Formula; Theory; Remark; n(633 nm)
a-Ca₀.₅₁Ta₀.₄₂B₀.₀₇O₁.₆₆₅; ML-r2SCAN with HSE06's shift; "a learned potential made the glass; this method failed a lab check"; 1.899